CsCd2O2 in P-1 was studied in ML-r2SCAN, where its shear modulus of elasticity equals 12 GPa.
Within ML-r2SCAN with HSE06 band edges, the H_i defect in BiRhSe in P213, No. 198 (remark: further charges may be stable) is found to have a transition level ε(+/0) measured from the VBM of 0.7 eV.
The (001) surface of GdPaO4 in C2/c (from the bulk band edges) was studied in ML-HSE06, where its ionisation energy equals 7.2 eV.
Within ML-r2SCAN+U, Ca2CoF6 in P21/c, No. 14 is found to have an average electron effective mass of 48 m_0.